Surrogate-model predictions

ML-HSE06 gives substitutional As on the C site next to S substituting for Si in 4H-SiC a binding energy with the Fermi level at mid-gap of -0.12 eV.
ML-HSE06 gives an interstitial C atom immediately neighbouring Li on the Al sublattice in corundum (Al2O3) (remark: shallow levels aren't counted) an energy of the +3/+2 transition above the valence band top of 0.59 eV.